Machine-learning estimates, not calculations

cubic GaAs, single Ca atom replacing Ga and a single C interstitial on neighbouring sites by estimated HSE06 → binding energy, neutral complex from neutral partners 1.04 eV
4H-SiC, As on Si's site next to Zn on C's site by ML-estimated HSE06 → association energy for As_Si(+1) + Zn_C(+1) → As_Si–Zn_C(+2) 0.25 eV
In0.5Ga0.5As, with In and Ga in alternate (001) planes (the real alloy is mostly random), nearest-neighbour configuration of O occupying one As site and the Na_In substitutional defect by ML-predicted HSE06 → binding energy, neutral complex from neutral partners 2.03 eV
silicon, nearest-neighbor pair of an extra, interstitial K atom and an extra, interstitial Cu atom by estimated HSE06 → binding energy of the +1 complex 0.19 eV